Surrogate-model predictions

surrogate r2SCAN+rVV10 gives an Ir₂Si (100)/tetragonal YSi₂ (001) junction a separation work of 5.2 J/m². surrogate r2SCAN+rVV10 gives P42/mnm TiO2(110) on P4/nmm BaHCl(001) a separation work of 0.41 J/m². surrogate r2SCAN+rVV10 gives a Ti₅Se₄ (100)/Sr₄P₂O (001) junction (remark: this method failed a lab check: work of separation) a separation work of 0.6 J/m². surrogate r2SCAN+rVV10 gives a PtIn₂ (111)/RbHoS₂ (0001) junction (remark: this method failed a lab check: work of separation) a separation work of 0.33 J/m². surrogate r2SCAN+rVV10 predicts that La(001) on Al-ended LiAlO2(101) (γ-LiAlO2 structure) (remark: this method failed a lab check: a work of adhesion's change between two substrates) has an ideal work of separation (W_sep) of 2.01 J/m². surrogate r2SCAN+rVV10 predicts that R-3m CsICl2(10-11) on I222 Ag2BaSnS4(010) has a separation work of 0.5 J/m². surrogate r2SCAN+rVV10 predicts that an YF₃ (010)/SrAl₄O₇ (001) junction has a separation work of 1.59 J/m². surrogate r2SCAN+rVV10 gives a MnAl (001)/InGaP₂ (100) [zincblende (110)] junction (remark: this method failed a lab check: work of separation) a separation work of 2.36 J/m². surrogate r2SCAN+rVV10 predicts that a Pt (100)/Ba₂PbO₄ (110) junction (remark: this method failed a lab check: work of separation) has a separation work of 1.76 J/m². surrogate r2SCAN+rVV10 gives C2/m NbAs2(20-1) on P6222 NbGe2(10-10) a separation work of 2.29 J/m². surrogate r2SCAN+rVV10 gives a CrB (010)/BaZrO₃ (110) junction (remark: this method failed a lab check: work of separation) a separation work of 1.77 J/m². surrogate r2SCAN+rVV10 gives the interface between Nb (110) and Ta₂Si (112) (remark: this method has passed no lab check, and failed one on pairs that react) an ideal work of separation (W_sep) of 4.38 J/m². surrogate r2SCAN+rVV10 predicts that a LaMg₂ (110)/Rh (100) junction has a separation work of 4.1 J/m². surrogate r2SCAN+rVV10 gives a MgPd (110)/BaMg₂P₂ (0001) junction (remark: this method failed a lab check: work of separation) a separation work of 1.17 J/m². surrogate r2SCAN+rVV10 predicts that a TaN (101̄0) [P6̄m2]/ScAl₃ (110) junction has a separation work of 2.63 J/m². surrogate r2SCAN+rVV10 predicts that a hexagonal GaN (112̄0)/CaZnF₄ (001) junction has a separation work of 2.03 J/m². surrogate r2SCAN+rVV10 gives I4/mmm Bi2O2Se(112) on P4/nmm NdSF(001) a separation work of 0.5 J/m². surrogate r2SCAN+rVV10 gives P-6m2 WC(10-11) on Cmce BaSiN2(010) (remark: this method failed a lab check: work of separation) a separation work of 1.25 J/m². surrogate r2SCAN+rVV10 predicts that the interface between Co (0001) and KBr (001) (remark: this method failed a lab check: a work of adhesion's change between two substrates) has an ideal work of separation (W_sep) of 0.42 J/m². surrogate r2SCAN+rVV10 predicts that an YPd₃ (111)/Bi (011̄2) junction has a separation work of 1.87 J/m². surrogate r2SCAN+rVV10 predicts that a NiSi₂ (111)/RbSmS₂ (101̄4) junction (remark: this method failed a lab check: work of separation) has a separation work of 0.68 J/m². surrogate r2SCAN+rVV10 predicts that a Ti₃Al (0001)/TiGe₂ (010) junction has a separation work of 3.4 J/m². surrogate r2SCAN+rVV10 gives a HfSi₂ (010)/Ti₅Te₄ (110) junction a separation work of 1.79 J/m². surrogate r2SCAN+rVV10 predicts that a TiB₂ (101̄1)/LaZn₅ (101̄0) junction has a separation work of 2.78 J/m².